Estimates, from a fitted model

ML-estimated highest zone-centre phonon frequency [cm⁻¹]:
Mn₃V₀.₅Fe₁.₅O₈ [P2₁/c], 780
MnI, 210
Mg₂TlFeO₅ [Ima2], 690
Ba₃V₃HgS₁₁, 500
Rb3PrBr3Cl3, 230
CaIr₀.₄₇Rh₀.₅₃O₃, 670
Ba₀.₉K₀.₁Se, 140
Cd₀.₇₉Be₀.₂₁Te, 430